Predictions of a model fitted to DFT for real and hypothetical materials (not simulated directly).

We ran ML-r2SCAN+rVV10 with HSE06 band edges on Ru (0001) deposited on YF3 (111) (β-YF3 type) and found that its electron barrier is 4.17 eV.